Machine-learning estimates, not calculations

surrogate r2SCAN+rVV10 run on cubic Ca₂Ta₂O₇(100) with a cubic RuAl(100) overlayer (remark: this method failed a lab check: work of separation) finished: W_sep = 1.41 J m⁻²
surrogate r2SCAN+rVV10 run on cubic CsHgF₃(100) with a cubic Ir(110) overlayer (remark: this method failed a lab check: work of separation) finished: W_sep = 2.41 J m⁻²
surrogate r2SCAN+rVV10 run on Ag(001) on a B-terminated ReB₂(0001) substrate (remark: this method has passed no lab check, and failed one on pairs that react) finished: W_sep = 1.79 J m⁻²
surrogate r2SCAN+rVV10 run on cubic Na₂Se(110) with a cubic CuCl(110) overlayer finished: W_sep = 0.63 J m⁻²
surrogate r2SCAN+rVV10 run on Pd(111) on a TaC(001) substrate (remark: this method has passed no lab check, and failed one on pairs that react) finished: W_sep = 3.34 J m⁻²
surrogate r2SCAN+rVV10 run on cubic SrTiO₃(100) with a hexagonal Ti₂AlC(0001) overlayer (remark: this method failed a lab check: work of separation) finished: W_sep = 3.25 J m⁻²
surrogate r2SCAN+rVV10 run on orthorhombic CaTiO₃(001) with a rhombohedral CaPdF₆(011̄2) overlayer finished: W_sep = 1.02 J m⁻²
surrogate r2SCAN+rVV10 run on orthorhombic PtSi(100) with a tetragonal In(001) overlayer finished: W_sep = 2.09 J m⁻²
surrogate r2SCAN+rVV10 run on cubic YNi₂(111) with a tetragonal ZrSiS(001) overlayer finished: W_sep = 2.19 J m⁻²
surrogate r2SCAN+rVV10 run on hexagonal LaSeF(101̄0) with an orthorhombic SrHfO₃(101) overlayer finished: W_sep = 1.1 J m⁻²
surrogate r2SCAN+rVV10 run on trigonal MgCl₂(0001) with a cubic Cs(110) overlayer (remark: this method failed a lab check: work of separation) finished: W_sep = 0.3 J m⁻²
surrogate r2SCAN+rVV10 run on Bi(0001) on a V-terminated SrVO₃(001) substrate (remark: this method has passed no lab check, and failed one on pairs that react) finished: W_sep = 0.57 J m⁻²
surrogate r2SCAN+rVV10 run on 6H SiC(0001)B with a rhombohedral Ba₂BiSbO₆(101̄1) overlayer finished: W_sep = 2.38 J m⁻²
surrogate r2SCAN+rVV10 run on orthorhombic PbZrO₃(011) with a cubic TiN(100) overlayer (remark: this method failed a lab check: work of separation) finished: W_sep = 1 J m⁻²
surrogate r2SCAN+rVV10 run on tetragonal NbPd₃(001) with a tetragonal HfH₂(101) overlayer finished: W_sep = 3.31 J m⁻²
surrogate r2SCAN+rVV10 run on rhombohedral CaSnF₆(011̄2) with an orthorhombic InS(101) overlayer finished: W_sep = 0.4 J m⁻²